CuUO2(PO4)·4H2O [P4/n] / ML-r²SCAN+rVV10 / bulk modulus B: 44.0 GPa
MnAlCu2Pd4Ru2Se8 [P1], Mn and Al on each other's sites, charge: 0 / ML-DFT-r2SCAN / swap energy ΔE_swap for two nearby atoms: 0.33 eV
Hg1 Mg1 Te2 (11-20) [R3m], from the bulk band edges / ML-DFT-HSE06 / IP: 5.62 eV
Ag4 Sc1 Sn3 Te8 (01-12) [R-3m] / ML-DFT-r2SCAN / electron work function: 4.92 eV
Y2Pd [Pnma] / ML-DFT-r2SCAN / bulk modulus B: 65 GPa
AgTaO3/Ba0.5Pb0.5SnO3 heterostructure, coherently strained to (001)-oriented PbHfO3 / an ML model of a dielectric-dependent hybrid with spin–orbit coupling (remark: this method failed a lab check) / conduction-band edge of Ba0.5Pb0.5SnO3 above that of AgTaO3: -0.71 eV
Si0.3125Ge0.6875/Si0.90625In0.09375 on Ge(110) / ML-HSE06 with spin–orbit coupling (remark: this method failed a lab check) / valence-band edge of Si0.3125Ge0.6875 above that of Si0.90625In0.09375: 0.29 eV
Ca3 Mo1 O6 [P-31c] / ML-DFT-r2SCAN / estimated E_g: 2.86 eV
PrO(NO3) [Aem2], at 300 K / ML-DFT-r2SCAN / isotope-pure lattice thermal conductivity (LTC): 1.80 W/(m·K)
Ir1 Sc2 Si1 [Amm2] / ML-DFT-r2SCAN / bulk modulus B: 121 GPa
Co2 O14 P4 Sr1 [P1] / ML-r²SCAN+U / modulus of rigidity: 41.6 GPa
Mg2 N3 P1 [Cc] / ML-DFT-HSE06 / estimated E_g: 4.73 eV
Si [P21/c], P on a lattice site / ML-DFT-HSE06 (remark: further charges may be stable) / charge-state transition level (0/+1) referenced to the VBM: 1.07 eV
Ga1 In2 Sr8 [C2/m] / ML-DFT-r2SCAN / estimated E_g: 0.00 eV
VTe2/1L PtSe2 contact / ML-r²SCAN+rVV10 with HSE06 band edges (remark: this method failed a lab check) / n-type barrier height: 0.81 eV
La3 Rh7 Tl4 (123) [Immm] / ML-DFT-r2SCAN / γ_surf: 1.08 J/m^2
Cu3 Ga3 S4 Se1 Ta8 [Pnma], (Ga_Cu + Cu_Ga) defect complex, charge: 0 / ML-DFT-r2SCAN / swap energy ΔE_swap for two nearby atoms: 0.97 eV
Sr2Mg2As2Te [R-3m], (01-15) surface / ML-r²SCAN+rVV10 / IP: 4.13 eV
MnGe4Pt3Se4 [I4/mcm] / ML-DFT-r2SCAN / plasma frequency ω_p: 1.68 eV
Ni3Si/AlP(001) / ML-r²SCAN with HSE06 band edges (remark: this method failed a lab check) / n-type barrier height: 0.72 eV
glassy Si0.53Ti0.26Al0.21Ox / ML-r²SCAN with HSE06's shift (remark: a learned potential made the glass; this method failed a lab check) / estimated optical gap E_opt from Tauc extrapolation: 4.58 eV
BP(110) [F-43m] with a K2S(110) [Fm-3m] overlayer / ML-r²SCAN+rVV10 with HSE06 band edges / valence-band edge of K2S above that of BP: -1.53 eV
Ba1 Ca1 Cr1 F7 [Cm] / ML-DFT-HSE06 / high-frequency dielectric constant: 2.27
Er4Ni3Ir [Pmm2] / ML-DFT-r2SCAN / E_form: -0.59 eV per atom
Cd2 F6 Pb1 [P-31m] / ML-DFT-r2SCAN / bulk modulus B: 69 GPa
a-SiO2/a-HfO2 interface with Al–La oxide interlayer (cation ratio 75:25) / ML-DFT-r2SCAN (remark: a learned potential made the glass; this method failed a lab check; the HfO2 is largely crystalline) / ΔV_th: -0.162 V
YCr2Al20 [P4/mmm] / ML-DFT-r2SCAN / bulk modulus B: 92 GPa
V3Ga2Pt12Rh7 [P4mm] / ML-DFT-r2SCAN / E_form: -0.43 eV per atom
Fe1 N2 [Pnnm] / ML-DFT-r2SCAN (remark: without LO-TO splitting) / highest Γ-point phonon frequency: 1059 cm-1
AgBiV2O7 [P-1], at 300 K / ML-r²SCAN+U / isotope-pure lattice thermal conductivity (LTC): 1.11 W/(m·K)
film of SiS2(010) [Ibam] on InSe(0001) [P-6m2] / ML-r²SCAN+rVV10 (remark: this method failed a lab check) / interfacial work of separation: 0.16 J/m^2
K1 Li1 O9 Sr1 Te2 (001) [Imma], from the bulk band edges / ML-DFT-r2SCAN / IP: 5.41 eV